Compound, Space group, Case, Theory, Result
Ga3ScN4, Cmcm, carriers: holes, "ML-HSE06 with spin-orbit coupling where it matters, averaged at 300 K, over all directions", avg. m_h* at the HSE06 level 1.30 m0
K2TiO2Se, "Cmcm, No. 63", -, ML-r2SCAN+rVV10, effective mass of a hole (m*_h) 1.19 m0
SrZrNb2O8, "P-3m1, No. 164", -, ML-r²SCAN, effective mass of a hole (m*_h) 2.57 m0
Cu3Ni4GeO8, "P-1, No. 2", -, ML-r2SCAN+U, effective mass of a hole (m*_h) 3.7 m0
Mg2PtBr6, "P-31m, No. 162", -, ML-r2SCAN+U+rVV10, effective mass of a hole (m*_h) 2.59 m0
CsNdHgSe3, "Cmcm, No. 63", -, ML-r2SCAN+rVV10, effective mass of a hole (m*_h) 0.81 m0
LaVO4 (lanthanum vanadate), "P6222, No. 180", -, "ML-HSE06 with spin-orbit coupling where it matters, averaged at 300 K, over all directions", avg. m_h* at the HSE06 level 3.9 m0
PbScVO6, "P312, No. 149", -, ML-r²SCAN, effective mass of a hole (m*_h) 2.35 m0
Ca2BiMnO6, "P-4m2, No. 115", -, ML-r2SCAN+U, effective mass of a hole (m*_h) 2.80 m0
Ba8LuCr7F40, "P1, No. 1", -, ML-r2SCAN+U, effective mass of a hole (m*_h) 48 m0
K2Se (potassium selenide), "Pnma, No. 62", -, ML-r2SCAN+rVV10, effective mass of a hole (m*_h) 3.4 m0
K2GeO3 (potassium metagermanate), "P-3, No. 147", -, "ML-r2SCAN, without spin-orbit coupling, averaged at 300 K, over all directions", mean hole effective mass m_h* 10.4 m0